These calculated values have been blurred a little, so none is exact

According to approximate HSE06, the F_O-H_i complex in theta-Al2O3 (space group C2/m) has a complex binding energy with E_F at the conduction band's bottom of -0.38 eV.
According to approximate r2SCAN, As atom at an interstitial site with charge +3 in InGaZnO4 (ordered crystalline) has an activation energy for migration (along [0 1 0]) of 1.13 eV.
At the approximate r2SCAN level, Ti-site Hf with an adjacent Ti vacancy, q = -4 in TiO2 (anatase) (remark: The r2SCAN search in 216 sites also met a path whose top is at only about 2.3 eV) shows a hopping barrier for long-range diffusion (within the (1 0 -1) plane) of 2.28 eV.
At the approximate HSE06 level, Zn on Si's site next to interstitial H in Si-I shows a binding energy with the Fermi level at the conduction band's bottom of 1.02 eV.